Estimates, from a fitted model

Each compound, then its ML-estimated coefficient of linear thermal expansion [10⁻⁶/K]
Pd0.47Pt0.53 | 10.0
LaGa | 12.7
Fe0.59Zn0.41 | 14.9
SrTlBr3 | 29.7
CaH4N2 (I41/acd) | 16.6
Pr2Mn4Cr3Ge10 | 16.0
TlIn6Se10 | 12.3
CsTiPO5 | 9.3
Ba2Y4Mg2Ge5 | 13.1
Ba3NiSb2Se9 | 15.6
NaLaTe2 | 18.6
Ba2Fe0.08Co0.92WO6 | 10.7
Hg3Cr2(SiO4)3 | 6.6
In6As | 21.3
RbAsS2 | 32.8
AuF2 (P21/c) | 16.9